Predictions of a model fitted to DFT for possibly hypothetical materials (not calculations)

We ran ML-r2SCAN on Ga3GeLi3Sn2 (F-43m, No. 216) and found that its F_vib(298 K) is -18 meV atom⁻¹.
We ran ML-r²SCAN shifted to the HSE06 gap on AlCuMg2STe4 (P-1, No. 2) and found that its RI (long-wavelength limit) is 2.77.
When the neutral Va_{O} defect in MnO10V4 (C2/m, No. 12) is calculated with ML-r2SCAN, the net magnetic moment of the vacancy supercell relative to the pristine supercell is 2.012 Bohr magnetons.
When RhS4V (P2/m, No. 10) is calculated with ML-r²SCAN+rVV10, the volume-normalized absorption cross section of a small nanosphere in water (400–700 nm) is 12.2 μm²/μm³.